Crystal	Method	Remark	Conduction band discontinuity ΔEc (positive if higher in the second layer) [eV]
junction between Ga₀.₈₁₂₅In₀.₁₈₇₅Sb and InP₀.₆₂₅As₀.₃₇₅, pseudomorphic on In₀.₁₂₅Al₀.₈₇₅Sb(001)	ML-HSE06+SOC	this method failed a lab check	-0.44
junction between In₀.₆₈₇₅Ga₀.₃₁₂₅As₀.₇₅P₀.₂₅ and In₀.₆₂₅Al₀.₃₇₅As₀.₄₃₇₅P₀.₅₆₂₅, pseudomorphic on Ge(110)	ML-HSE06+SOC	this method failed a lab check	0.43
junction between Ga₀.₈₁₂₅In₀.₁₈₇₅As and Sn₀.₀₆₂₅Ge₀.₉₃₇₅, pseudomorphic on InP(001)	ML-HSE06+SOC	this method failed a lab check	-0.03
junction between AlSb₀.₀₆₂₅P₀.₉₃₇₅ and Al₀.₅In₀.₅P, pseudomorphic on In₀.₂₅Al₀.₇₅As(001)	ML-HSE06+SOC	this method failed a lab check	0.40
junction between GaSb and In₀.₄₃₇₅Al₀.₅₆₂₅As₀.₇₅Sb₀.₂₅, pseudomorphic on InP(001)	ML-HSE06+SOC	this method failed a lab check	-0.25
junction between Zn₀.₈₇₅Mg₀.₁₂₅O and In₀.₁₂₅Al₀.₁₂₅Ga₀.₇₅N, pseudomorphic on AlN(0001)	ML-HSE06+SOC	this method failed a lab check	-0.02
junction between Al₀.₃₁₂₅In₀.₆₈₇₅As and GaP, pseudomorphic on Al₀.₀₆₂₅Ga₀.₉₃₇₅P(001)	ML-HSE06+SOC	this method failed a lab check	0.56
In0.6875Al0.3125As/Zn0.8125Cd0.1875Se0.875Te0.125 on GaAs(001)	ML-HSE06+SOC	this method failed a lab check	0.12